Surrogate-model predictions for materials that may not exist:

Formula; Space group; Case; Functional; Remark; Result
cubic In5Lu3O12; Ia-3d; -; ML-DFT (r2SCAN); -; average linear thermal expansivity at T = 300 K 10.0 10⁻⁶/K
KMgSbTe3; P21/m; at 300 K; ML-r²SCAN+rVV10; -; lattice contribution to thermal conductivity in the isotopically pure limit 0.84 W/(m·K)
cubic Ir(111)/monoclinic La2SiO5(010) Schottky contact; -; -; ML-r²SCAN+rVV10 with HSE06 band edges; this method failed a lab check; φBn 3.36 eV
hexagonal Cs3CuO; P6_3/mmc; (10-10) surface plane; ML-DFT (r2SCAN); -; ionization energy 2.28 eV
tetragonal C8H12Cl2S4Zn; I-4; -; ML-r²SCAN+rVV10; -; hole eff. mass 10.7 m_0
rhombohedral Mg2Ni8SrY; R3m; -; ML-DFT (r2SCAN); -; resistivity ρ at 300 K 24.2 μΩ cm
tetragonal CuGaSe4Zn2; I-42m; -; ML-DFT (r2SCAN); -; bulk elastic modulus 67 GPa
orthorhombic La3S5Sb5; Pnma; -; ML-r²SCAN+rVV10; -; bulk elastic modulus 61 GPa